To the reader: each result here is what a machine-learned model estimates the named functional would give, not a calculation or measurement. Some random noise has been added.

The estimated DFT (r2SCAN) prediction for the segregation energy (negative when the best interface site is more stable than a site inside the semiconductor) of the Mg_Ge substitutional defect placed at the RuB2 (relaxed from COD 1510818)-on-Ge(100) interface (remark: an idealized interface) is -1.9 eV.
For the minimum segregation energy (interface minus semiconductor interior, at the most favourable site) of an extra niobium atom between lattice sites at the junction of La and Si(111) (remark: an idealized interface), estimated DFT (r2SCAN) yields -2.20 eV.
Checked the estimated DFT (r2SCAN) dopant segregation energy (positive if the dopant prefers the semiconductor interior to every interface site) for an interstitial copper atom at the Si(111) face beneath a layer of TiC (remark: an idealized interface) and got about -1.73 eV.
Estimated DFT (r2SCAN) | the Al_Si substitutional defect at the interface of VSi2 on Si(110) (remark: an idealized interface) | segregation energy | about -1.07 eV
[estimated DFT (r2SCAN)] The bulk-to-interface segregation energy for an interface between TiRh3 (relaxed from COD 1537861) and SiGe(110) containing the Nb_i defect (remark: an idealized interface) is -1.6 eV.
For a single gallium atom replacing Si placed at the Y2Zr2O7-on-Si3Ge(001) interface (remark: an idealized interface; a learned potential made the glass), the segregation energy (best interface site versus semiconductor bulk, negative values favour pile-up) at the estimated DFT (r2SCAN) level of theory is about -0.45 eV.
As for the oxygen interstitial at the plane of contact between Sc5Si3 and Si(111) (remark: an idealized interface), the interface segregation energy (lowest-energy interface site minus semiconductor bulk site) with estimated DFT (r2SCAN) comes out at about -0.77 eV.
Estimated DFT (r2SCAN) puts the interface segregation energy for substitutional carbon at the Ge(100) face beneath a layer of AuZn (remark: an idealized interface) at about 0.0 eV.
Going by estimated DFT (r2SCAN), the segregation energy (best interface site versus semiconductor bulk, negative values favour pile-up) for the HfGe/Si(110) interface with arsenic at a site normally held by Si (remark: an idealized interface) should be -1.1 eV.
The interface segregation energy (lowest-energy interface site minus semiconductor bulk site) that estimated DFT (r2SCAN) assigns to an interstitial chlorine atom at the Si(111) face beneath a layer of YGe (remark: an idealized interface) is -4.4 eV.
